Machine-learning estimates, not calculations

{"compound": "zircon, ZrSiO4", "system": "iron atom occupying a zirconium site next to sulfur on the oxygen site", "method": "ML-HSE06", "remark": "shallow levels aren't counted", "E_C − ε(+1/-1) [eV]": 4.3}